A fitted model's guesses for possibly hypothetical materials.

crystal	symmetry	functional	IP [eV]
NF3·HF(221) surface	Cm	ML-r2SCAN+rVV10	9.4